Learned estimates of DFT results for real and hypothetical materials.

ML-r2SCAN run on YLu(PO4)2 (space group I-4m2) finished: polaron mass for electrons = 0.97 mₑ
ML-r2SCAN+rVV10 and r2SCAN run on Al₈Cd₃SnI₃₂ (space group #4) finished: polaron mass for electrons = 2.60 mₑ
ML-r2SCAN run on SrGaO(BO₃) (space group #37) finished: polaron mass for electrons = 0.86 mₑ
ML-r2SCAN run on Ba₂Sr₂Bi₂O (space group #139) finished: polaron mass for electrons = 0.222 mₑ
ML-r2SCAN run on Ba₄RhIr₂O₁₀ (space group #36) finished: polaron mass for electrons = 4.1 mₑ
ML-r2SCAN+rVV10 and r2SCAN run on NaMgAs (space group P4/nmm) finished: polaron mass for electrons = 0.175 mₑ
ML-r2SCAN run on La4Cu4O4Te3S (space group P4mm) finished: polaron mass for electrons = 0.77 mₑ
ML-r2SCAN+rVV10 and r2SCAN run on Ga₁₂SbP₁₁ (space group #8) finished: polaron mass for electrons = 0.267 mₑ
ML-r2SCAN+rVV10 and r2SCAN run on TaOBr₂ (space group #12) finished: polaron mass for electrons = 1.52 mₑ
ML-r2SCAN run on CdGeAsP (space group #9) finished: polaron mass for electrons = 0.061 mₑ
ML-r2SCAN+rVV10 and r2SCAN run on Ge₂P₂Se₆ (space group #14) finished: polaron mass for electrons = 0.78 mₑ
ML-r2SCAN run on PdSn7O16 (space group Immm) finished: polaron mass for electrons = 0.51 mₑ
ML-r2SCAN run on Cd₃BeTe₄ (space group #215) finished: polaron mass for electrons = 0.133 mₑ
ML-r2SCAN run on Cs₃Al₂F₉ (space group #194) finished: polaron mass for electrons = 1.67 mₑ
ML-r2SCAN run on Na₈Ag₆Pb₃O₁₃ (space group #1) finished: polaron mass for electrons = 0.69 mₑ
ML-r2SCAN run on AgPdAlO4 (space group Imma) finished: polaron mass for electrons = 0.70 mₑ
ML-r2SCAN run on CsMgAsO₄ (space group #14) finished: polaron mass for electrons = 1.01 mₑ
ML-r2SCAN run on cadmium metaniobate (space group #162) finished: polaron mass for electrons = 3.28 mₑ
ML-r2SCAN+rVV10 and r2SCAN run on Ba5P4Te4S7 (space group Imm2) finished: polaron mass for electrons = 0.72 mₑ
ML-r2SCAN run on ordered Lu₂Si₁.₅Ge₁.₅N₆ (space group #148) finished: polaron mass for electrons = 1.28 mₑ
ML-r2SCAN run on Mg₃Al₂O₆ (space group #26) finished: polaron mass for electrons = 0.60 mₑ
ML-r2SCAN+rVV10 and r2SCAN run on Ba₃BiInS₆ (space group #167) finished: polaron mass for electrons = 0.77 mₑ
ML-r2SCAN run on MgSnS₃ (space group #62) finished: polaron mass for electrons = 0.98 mₑ
ML-r2SCAN run on BaTl₂O₄ (space group #11) finished: polaron mass for electrons = 0.45 mₑ
ML-r2SCAN+rVV10 and r2SCAN run on GeTeS (space group #14) finished: polaron mass for electrons = 0.63 mₑ
ML-r2SCAN run on Na₈P₂S (space group #12) finished: polaron mass for electrons = 0.230 mₑ
ML-r2SCAN+rVV10 and r2SCAN run on germanium monosulfide (space group #62) finished: polaron mass for electrons = 0.380 mₑ
ML-r2SCAN+rVV10 and r2SCAN run on zirconium nitride fluoride (space group #59) finished: polaron mass for electrons = 0.99 mₑ
ML-r2SCAN run on ZrOTe (space group #198) finished: polaron mass for electrons = 1.15 mₑ
ML-r2SCAN+rVV10 and r2SCAN run on ordered Zn₀.₇₅Mg₀.₂₅S (space group #215) finished: polaron mass for electrons = 0.238 mₑ
ML-r2SCAN run on NaPdAuH₆ (space group #216) finished: polaron mass for electrons = 0.361 mₑ
ML-r2SCAN run on AlAsRuO5 (space group P21/m) finished: polaron mass for electrons = 4.1 mₑ